According to ML-r2SCAN+rVV10, a Fm-3m Al (111)/Pm-3m RuAl (100) stack, lattice match 2 (remark: this method failed a lab check) has an ideal work of separation (W_sep) of 5.93 J/m2.